Formula	Symmetry	System	Theory	Remark	Result
triclinic Bi$_{2}$V$_{2}$O$_{4}$(OH)$_{4}$·6H$_{2}$O	P-1	-	ML-r²SCAN and r²SCAN+rVV10	-	static ε$_{r}$ 11
orthorhombic TiGe$_{3}$N$_{5}$	Pnma	-	ML-DFT (r2SCAN)	-	formation energy from the elements -0.4 eV atom⁻¹
cubic platinum	Fm-3m	copper dissolved at low concentration	ML-DFT (r2SCAN)	-	solution energy E$_{sol}$ (elemental solute reference) -0.4 eV
Pd(001) on HfO$_{2}$(−111) (baddeleyite type)	-	-	ML-r²SCAN+rVV10	this method failed a lab check	work of separation W$_{sep}$ 1.4 J/m2
rhombohedral Nd$_{2}$GaTe	R-3m	-	ML-DFT (r2SCAN)	-	room-temperature resistivity 51 uOhm cm
tetragonal Ba$_{3}$SiSe$_{5}$	I4/mcm	-	ML-r²SCAN+rVV10	-	B$_{0}$ 39 GPa
triclinic C$_{9}$H$_{15}$NOS	P-1	-	ML-DFT (r2SCAN)	-	electronic dielectric constant 2.7
Ti15GeO32	P-4m2	-	ML-r²SCAN+U and HSE06	-	static ε$_{r}$ 45
orthorhombic Ga$_{10}$Te$_{3}$Se$_{10}$O$_{2}$	Aem2	-	ML-r²SCAN+rVV10	-	modulus of rigidity (G) 19 GPa
MnCaBe4N6	Cmmm	(100) surface	an ML model of the study of adsorption in HSE06+D4 (starting from r²SCAN's structures)	-	energy change on oxygen adsorption using the HSE06 hybrid functional with Grimme's D4 dispersion 0.6 eV
monoclinic Cs$_{2}$RbAsTe$_{3}$	C2/c	(110) face, from the bulk band edges	ML-hybrid DFT (HSE06)	-	valence band maximum below the vacuum level 4.3 eV
NbAg3O8	Cm	(110) surface	an ML model of the study of adsorption in HSE06+D4 (starting from r²SCAN's structures)	-	adsorption energy E$_{ads}$ of OH calculated using HSE06 with the D4 dispersion correction 1.2 eV
In$_{0.1875}$Al$_{0.375}$Ga$_{0.4375}$As/In$_{x}$Ga$_{1-x}$P (x = 0.4375) interface on a (001) GaAs substrate	-	-	ML-HSE06+SOC	this method failed a lab check	conduction band lineup (In$_{0.4375}$Ga$_{0.5625}$P measured from In$_{0.1875}$Al$_{0.375}$Ga$_{0.4375}$As) 0.0 eV
CoPd37Se12	P-4	-	ML-DFT (r2SCAN)	-	B$_{0}$ 137 GPa
trigonal yttrium nitride	P3m1	-	ML-r²SCAN+rVV10	-	B$_{0}$ 132 GPa
cubic Dy$_{2}$O$_{3}$(110) grown on trigonal SnO$_{2}$(10-11), fit 4	-	-	ML-r²SCAN+rVV10	this method failed a lab check	work of separation W$_{sep}$ 1.9 J/m2